trigonal LiZnCr(PO4)2(0001) slab [P3, trigonal], from the bulk band edges | ML-r²SCAN+U | ionization potential: 7.00 eV
monoclinic KMnP2O7(100) slab [P2_1/c, monoclinic], from the bulk band edges | ML-r²SCAN+U | ionization potential: 7.61 eV
cubic K3GaP4(210) slab [P-43m, cubic], from the bulk band edges | ML-r2SCAN meta-GGA | ionization potential: 3.09 eV
orthorhombic TeMoO4(100) slab [Cmcm, orthorhombic], from the bulk band edges | ML-r²SCAN+U | ionization potential: 5.52 eV
orthorhombic LiBeP(010) slab [Pnma, orthorhombic], from the bulk band edges | ML-HSE06 hybrid DFT | ionization potential: 4.54 eV
monoclinic Ba3SnMo4O16(001) slab [P2_1/c, monoclinic], from the bulk band edges | ML-HSE06 hybrid DFT | ionization potential: 7.09 eV
trigonal NdInTeO6(0001) slab [P-31c, trigonal], from the bulk band edges | ML-r2SCAN meta-GGA (remark: 4f levels left out) | ionization potential: 5.75 eV
cubic Ba2NiMoO6(111) slab [Fm-3m, cubic], from the bulk band edges | ML-HSE06 hybrid DFT | ionization potential: 5.42 eV